These calculated values have been blurred a little, so none is exact

According to approximate HSE06 hybrid DFT, zirconium incorporated on the silicon sublattice neighboring an oxygen self-interstitial in low quartz (silicon(IV) oxide) has a binding energy (positive if they attract) (Zr_Si(0) + O_i(0) → Zr_Si–O_i(0)) of 0.03 eV.

According to approximate HSE06 hybrid DFT, sulfur incorporated on the oxygen sublattice neighboring fluorine in an interstitial position in monoclinic hafnium dioxide (space group P21/c) (remark: S_O–F_i(+5) can rearrange into a lower defect; the host may rearrange around S_O–F_i(+5); S_O–F_i(+5) may not be converged; S_O–F_i can rearrange into a lower defect; the host may rearrange around S_O(+6); S_O(+6) may not be converged; F_i can rearrange into a lower defect) has a binding energy (positive if they attract) (S_O(+6) + F_i(-1) → S_O–F_i(+5)) of 2.94 eV.